At the ML-HSE06 + SOC level, In0.3125Al0.375Ga0.3125As0.25Sb0.75/In0.125Al0.875Sb on InAs(001) (remark: this method failed a lab check) shows a valence band offset ΔEv (positive if lower in the second layer) of 0.08 eV. According to ML-HSE06 + SOC, the GaAsSb (Sb content 43.75%)/In₀.₆₂₅Al₀.₃₇₅As₀.₄₃₇₅P₀.₅₆₂₅ interface grown on GaAs(110) (remark: this method failed a lab check) has a valence band offset ΔEv (positive if lower in the second layer) of 0.85 eV.